These calculated values have been blurred a little, so none is exact

approximate HSE06 gives a complex of substitutional In on the Ga site and substitutional C on the Ga site at nearest-neighbour separation in wurtzite GaN (space group P63mc) a E(+1/0) − E_VBM of 2.73 eV.
approximate r2SCAN gives interstitial P [-1] in wurtzite BeO an energy barrier for diffusion (excluding formation) (in all three dimensions) of 1.42 eV.
approximate HSE06 gives the N-on-O substitution directly beside a single O vacancy in rutile SnO2 (space group P42/mnm) a binding energy for all-neutral constituents of 1.12 eV.
approximate HSE06 predicts that the Mg_Hf-W_Hf complex in HfZrO4 (space group Pc) (an ordered alloy) has a -2/-3 ionization level above the VBM of 4.77 eV.
approximate HSE06 predicts that C on O's site next to Ge on Ga's site in β-Ga2O3 has a (+1/0) level measured from the valence band maximum of 3.05 eV.
approximate HSE06 gives the nearest-neighbour configuration of a single P atom replacing Si and the Si monovacancy in silicon a +1/0 level below the conduction band minimum of 1.04 eV.
approximate HSE06 gives substitutional Mo on the In sublattice beside a Mg atom occupying an In site in bixbyite In2O3 a +2/+1 charge-state transition energy above the VBM of 1.74 eV.
approximate r2SCAN predicts that migration of interstitial Ge in ZnS (space group F-43m) (zinc-blende, charge +2) (remark: The lowest form's or the saddle's largest moves, in the smaller cell and then in HSE06, add up to over 0.8 Å, so HSE06's value is less sure) has a hopping barrier for long-range diffusion (in all three dimensions) of 0.29 eV.